ML-HSE06 gives the Bi₂InGaO₆(011) surface (P2₁/c) (from the bulk band edges) a VBM depth below vacuum of 6.00 eV. ML-r²SCAN+rVV10 gives the AgAlS₂(101̄4) surface (R3̄m) a VBM depth below vacuum of 6.08 eV. ML-r²SCAN gives Sr₂Zr₂MnPd₃ (Pm) a G-modulus of 23.8 GPa. ML-r²SCAN+rVV10 predicts that the FeRe₂As₆(010) surface (Pbca) has a specific surface energy of 1.48 J/m^2. ML-r²SCAN predicts that Sc₂PTe₂ (R3̄m) has an intrinsic resistivity at 300 K of 43.8 μΩ cm. ML-r²SCAN+rVV10 with HSE06 band edges gives the Ni₂Si (001) [Pnma]/AlGaN₂ (010) [Pmc2₁] [wurtzite (10-10)] contact, coincidence cell 3 (remark: this method failed a lab check) a ΦBn of 2.02 eV. ML-r²SCAN+D3 predicts that amorphous Se₀.₆₃As₀.₃₁Ga₀.₀₄Ge₀.₀₂ (remark: a learned potential made the glass) has a predicted Eg excluding tail states of 1.65 eV. ML-r²SCAN gives the dilute limit of Mo doping in Cu a solution energy referenced to the solute's elemental chemical potential of 2.04 eV. ML-r²SCAN+rVV10 with HSE06 band edges predicts that the Ag₂SO₄ (011) [Fddd]/MgTe₂ (100) [Pa3̄] heterojunction has a valence band discontinuity ΔEv (positive if higher in Ag₂SO₄) of -1.69 eV. ML-HSE06 + spin-orbit coupling predicts that Mg0.1875Zn0.8125O/Al0.5625Ga0.4375N on GaN(0001) (remark: this method failed a lab check) has a conduction band discontinuity ΔEc (positive if higher in Al₀.₅₆₂₅Ga₀.₄₃₇₅N) of 0.79 eV. ML-r²SCAN+rVV10 gives CaMoO₄ (001) [I4₁/a]/Nb₃N₅ (001) [Cmcm], coincidence cell 2 (remark: this method failed a lab check) a work of separation (WoS) of 1.10 J/m^2. ML-r²SCAN predicts that TmThAlGe₂Ir (P4mm) has a free-carrier plasma frequency of 3.16 eV. ML-r²SCAN predicts that Tb5Mg3Sb2Pb5 (P-1) has a bulk modulus of 56 GPa. ML-r²SCAN+rVV10 gives F-43m ZrCoBi(110) on P42/mnm MgTa2O6(101) (remark: this method failed a lab check) a work of separation (WoS) of 1.22 J/m^2. ML-r²SCAN predicts that Na3Al2H9 (P63/mmc) has an electron band mass of 0.54 m_0. ML-r²SCAN, quasi-harmonic to first order predicts that Rh4SbTe3 (P63/mmc) has a r2SCAN-calculated average linear thermal expansivity at T = 300 K of 12.5 ×10⁻⁶ K⁻¹.